zinc indium sulfide (Zn5In2S8) in No. 119 | ML-r2SCAN and r2SCAN+rVV10 | electronic dielectric constant: 5.58
aluminum (Al) in No. 194, Ga at infinite dilution | ML-r²SCAN | enthalpy of solution from the pure element: 0.36 eV